Throughout this document, values are a machine-learned model's estimates of what the named functional would produce, not calculations or measurements. Some random noise has been added.

In this work, the neutral binding energy (referenced to the two isolated neutral defects, positive if pairing is favoured) for Si (Fd-3m) containing one Pd atom in an interstitial position and a substitutional O atom as nearest neighbours at the ML-estimated HSE06 level is 1.9 eV.
System: the nearest-neighbour configuration of Fe at an interstitial site and the N_i defect in germanium; functional: ML-estimated HSE06; neutral-pair binding energy (positive when the pair is more stable than its separate neutral parts): 2.0 eV.
The ML-estimated HSE06 functional places the interstitial detachment energy (cost of moving the added interstitial far from the cluster, all species neutral) for a monovacancy with four Se substituted in its first shell in germanium with one Zr atom in an interstitial position attached at 2.4 eV.
The ML-estimated HSE06 functional places the pair dissociation energy (energy needed to split the neutral pair into isolated neutral defects) for one Zr atom in an interstitial position and Se on the Ge sublattice on neighbouring sites in germanium at 1.7 eV.
We consider a pair of adjacent defects in Si comprising Bi at a site normally held by Si and substitutional Mo on the Si site, for which the ML-estimated HSE06 neutral binding energy (referenced to the two isolated neutral defects, positive if pairing is favoured) is about 2.0 eV.
When the vacancy-dopant cluster Be3V in germanium (remark: all defects neutral) is treated with ML-estimated HSE06, the total binding energy is 1.8 eV.
Estimated pair binding energy (energy of the isolated neutral defects minus that of the neutral pair) for an extra Li atom between lattice sites immediately neighbouring substitutional Hf on the Si site in SiGe (F-43m) (ML-estimated HSE06): about 0.43 eV.
This section concerns SiGe (F-43m) with the Ba_Ge substitutional defect sitting right next to the B interstitial, whose complex binding energy (sum of the two neutral formation energies minus that of the neutral pair) in ML-estimated HSE06 is 3.47 eV.
If you need the binding energy (cost of moving the two defects far apart, all species neutral) for the N_Si substitutional defect with the Cr_Si substitutional defect as its nearest neighbour in Si (Fd-3m), ML-estimated HSE06 gives 2.40 eV.
Here the neutral complex binding energy for La occupying one Ge site immediately neighbouring a single S interstitial in SiGe, ordered as zinc blende (the real alloy is random) is given by ML-estimated HSE06 as 2.2 eV.
Our ML-estimated HSE06 estimate of the interstitial binding energy (relative to the existing neutral cluster and a distant neutral interstitial, positive if bound) for an interstitial Ru atom held at the In2V complex in germanium is about 2.3 eV.
In this work, the complex binding energy (sum of the two neutral formation energies minus that of the neutral pair) for the nearest-neighbour configuration of one Na atom in an interstitial position and Pd on the Ge sublattice in Ge (Fd-3m) at the ML-estimated HSE06 level is about 1.04 eV.
Modelling the 1NN complex of the Ni interstitial with a single vanadium interstitial in Si (remark: all defects neutral) with ML-estimated HSE06, one finds that the binding energy is about 1.07 eV.
System: a defect pair in SiGe, ordered as zinc blende (the real alloy is random) with the Co interstitial next to Zr at an interstitial site (remark: all defects neutral); functional: ML-estimated HSE06; pairwise binding energy: 1.4 eV.
The table lists the ML-estimated HSE06 complex binding energy (sum of the two neutral formation energies minus that of the neutral pair) for the Na-on-Ge substitution with an interstitial Ni atom as its nearest neighbour in SiGe, ordered as zinc blende (the real alloy is random) as 2.4 eV.
Within the ML-estimated HSE06 approximation, the neutral binding energy (referenced to the two isolated neutral defects, positive if pairing is favoured) for Ba on the Ge sublattice immediately neighbouring Mn occupying one Si site in SiGe, ordered as zinc blende (the real alloy is random) takes the value 1.6 eV.
Using ML-estimated HSE06, we find that the stepwise interstitial binding energy for interstitial N trapped by a vacancy decorated with two Mg on adjacent substitutional sites in Ge (Fd-3m) (remark: all defects neutral) is 4.1 eV.
